YFe2Si2 in I4/mmm; ML-r2SCAN (remark: without LO-TO splitting); highest Γ-point phonon frequency: 402 cm-1
IrPt3Sb4 in P-3m1; ML-r2SCAN (remark: without LO-TO splitting); highest Γ-point phonon frequency: 190 cm-1
Ag3AlP2 in Cmce; ML-r2SCAN+rVV10 (remark: without LO-TO splitting); highest Γ-point phonon frequency: 417 cm-1
CrPO4 in Cmcm; ML-r2SCAN+U (remark: without LO-TO splitting); highest Γ-point phonon frequency: 1170 cm-1
Ca10V6O25 in P-6; ML-r2SCAN (remark: without LO-TO splitting); highest Γ-point phonon frequency: 960 cm-1
Ba2CaOsO6 in Pm; ML-r2SCAN (remark: without LO-TO splitting); highest Γ-point phonon frequency: 786 cm-1
SrTi2O5 in Cmmm; ML-r2SCAN (remark: without LO-TO splitting); highest Γ-point phonon frequency: 842 cm-1
ZnSn in R-3m; ML-r2SCAN (remark: without LO-TO splitting); highest Γ-point phonon frequency: 173 cm-1